1. Rb2Y2HfSe6 [C2/m]: ML-r2SCAN+rVV10 conduction-band effective mass 0.68 m_0
2. Au4GeS4 [P21/c]: ML-r²SCAN conduction-band effective mass 0.50 m_0
3. Nd2Ca2Sr2SiB2O12 [#11]: ML-r²SCAN conduction-band effective mass 1.24 m_0
4. NH4CN7 [#1]: ML-HSE06 with spin-orbit coupling where it matters, over all directions conduction-band effective mass 7.6 m_0
5. Zr2MnInO6 [Cmm2]: ML-r2SCAN+U conduction-band effective mass 1.14 m_0
6. Pb2Mn2UNa3S8 [#14]: ML-r²SCAN conduction-band effective mass 9.6 m_0
7. PbAg4Li2Br8 [#164]: ML-r2SCAN+rVV10 conduction-band effective mass 0.42 m_0
8. Ti2GeO6 [#141]: ML-r2SCAN+rVV10 conduction-band effective mass 1.09 m_0
9. CeTlCs2Br8 [#10]: ML-r2SCAN+rVV10 conduction-band effective mass 2.9 m_0
10. AgFe3Al7Te2S12 [#122]: ML-r2SCAN+rVV10 conduction-band effective mass 8.4 m_0
11. CaF6 [#2]: ML-r2SCAN+rVV10 conduction-band effective mass 2.72 m_0
12. C6H6BrCdNO3 [#2]: ML-r²SCAN conduction-band effective mass 8.1 m_0
13. C9H7FeO4 [#2]: ML-r2SCAN+rVV10 conduction-band effective mass 12.9 m_0
14. C6H18Ga3F6N3Si3 [R3c]: ML-r2SCAN+rVV10 conduction-band effective mass 0.69 m_0
15. Sc2GeS5 [#25]: ML-r2SCAN+rVV10 conduction-band effective mass 0.72 m_0
16. KIrS2 [R-3m]: ML-r²SCAN conduction-band effective mass 0.47 m_0
17. MgLiBO3 [#2]: ML-r²SCAN conduction-band effective mass 0.57 m_0
18. Cr2Ge3O12 [#82]: ML-r2SCAN+rVV10 conduction-band effective mass 7.9 m_0
19. MoPaSrO6 [#163]: ML-r²SCAN conduction-band effective mass 5.5 m_0
20. BiAl12Sc3Se24 [#17]: ML-r²SCAN conduction-band effective mass 4.0 m_0
21. KSrZn2B2O6F [#176]: ML-r²SCAN conduction-band effective mass 0.51 m_0
22. Ba6Sr9Tb2Gd3As15 [P-1]: ML-r2SCAN+rVV10 conduction-band effective mass 0.63 m_0
23. ReI3 [#11]: ML-r2SCAN+rVV10 conduction-band effective mass 6.6 m_0
24. TeS2 [R-3m]: ML-r2SCAN+rVV10 conduction-band effective mass 0.207 m_0
25. W3V2O14 [#14]: ML-r2SCAN+U conduction-band effective mass 0.90 m_0
26. CrAgLi4Cl8 [#65]: ML-r2SCAN+U+rVV10 conduction-band effective mass 5.5 m_0
27. AlH2Br3 [#63]: ML-r2SCAN+rVV10 conduction-band effective mass 0.62 m_0
28. AlSrSiH [#156]: ML-r²SCAN conduction-band effective mass 0.37 m_0
29. Cd2Cr4Zn2SO15 [#156]: ML-r²SCAN conduction-band effective mass 8.8 m_0
30. Mg3SiPN5 [#33]: ML-r2SCAN+rVV10 conduction-band effective mass 0.41 m_0
31. NpBi3O7 [#20]: ML-r²SCAN conduction-band effective mass 12.2 m_0
32. TlSb4PO9 [#18]: ML-r²SCAN conduction-band effective mass 1.10 m_0